Properties predicted by machine learning

Ni3SnTe4 (space group R-3m, no. 166)
functional: ML-r2SCAN+rVV10
shear modulus of elasticity: 30.0 GPa

Ni4PdAl3 (space group Cmmm, no. 65)
functional: ML-r²SCAN
B_0: 185 GPa